Approximate values: calculated results with some random noise added.

Approximate HSE06 complex binding energy for S_Si^× + Sn_Si^× ⇌ (S_Si–Sn_Si)^× (energy cost of separating the pair) for a defect pair of S at a substitutional site and Sn at a substitutional site in elemental silicon: about 0.07 eV.
In the case of a defect pair of La-site Ca and H at an interstitial site in rhombohedral lanthanum aluminium oxide, the (0/2−) defect level above the top of the valence band from approximate HSE06 is about 4.9 eV.
For the complex binding energy for neutral pair from neutral constituents (energy cost of separating the pair) of a defect pair of Ga-site Al and Ga-site Mg in gallium mononitride, approximate HSE06 yields 0.80 eV.
For the In0.0625Al0.9375As0.1875P0.8125–In0.3125Ga0.6875As0.5P0.5 heterointerface, coherently strained to (001)-oriented GaAs, the approximate HSE06 + SOC Ev(In0.0625Al0.9375As0.1875P0.8125) - Ev(In0.3125Ga0.6875As0.5P0.5) is about -0.65 eV.
Based on approximate HSE06, the complex binding energy for Fermi level in the middle of the gap (energy cost of separating the pair) for a defect pair of Ga-site Be and Ga-site Be in gallium(III) antimonide is estimated at about -0.12 eV.
Property: (0/−) defect level above the top of the valence band; system: a defect pair of Si-site B and Si-site B in 4H-carborundum (P63mc, no. 186); approximate HSE06 value: 0.5 eV.
With the approximate HSE06 functional, the complex binding energy for neutral pair from neutral constituents (energy cost of separating the pair) for a defect pair of N-site O and O at an interstitial site in β-trisilicon tetranitride (remark: the host may rearrange around O_N(0)) works out to about 4.0 eV.
For the ZrSe2/WS2 vdW heterojunction (remark: this method failed a lab check: barrier for holes), we find the approximate r2SCAN+rVV10 with HSE06 band edges Ev(WS2) - Ev(ZrSe2) to be about 0.06 eV.
Result for tetragonal BaTiO3(100) deposited on InSe(0001) (P-6m2), approximate r2SCAN+rVV10 with HSE06 band edges level, Ev(BaTiO3) - Ev(InSe): -1.7 eV.
Approximate r2SCAN+rVV10 ideal work of separation for rhombohedral Ca2AsI(10-14) on a cubic GaSb(110) substrate: about 0.81 J m⁻².
Evaluating the metastable (+/0) defect level below the bottom of the conduction band for a defect pair of As-site C and As-site C in CuAu-I ordered In0.5Ga0.5As (ordered mixed crystal) (remark: the host may rearrange around C_As–C_As(0)) with approximate HSE06 gives 0.55 eV.
For a system consisting of the β-Al0.25In0.25Ga1.5O3–β-Ga1.75Al0.25O3 heterointerface, coherently strained to (001)-oriented β-Al0.25Ga1.75O3, the approximate dielectric-dependent hybrid + SOC Ec(β-Al0.25Ga1.75O3) - Ec(β-Al0.25In0.25Ga1.5O3) is about 0.4 eV.
